trigonal Cs₄HgBiCl₉ (P3̄) | ML-r2SCAN+rVV10 shifted to the HSE06 gap | Δn (long-wavelength limit) 0.0090
orthorhombic Al₆Cu₅Zn (Cmmm) | ML-DFT-r2SCAN | interband part of Im ε(ω) at a photon energy of 2 eV 30.4
orthorhombic Tb₃AlS₆ (Cmc2₁) | ML-r2SCAN with spin–orbit coupling | coefficient α of the linear-in-k spin splitting in the conduction band 0.0598 eV Å
rhombohedral AuCrSe₂ (R3̄m) | ML-DFT-r2SCAN | bulk-to-shear modulus ratio 3.08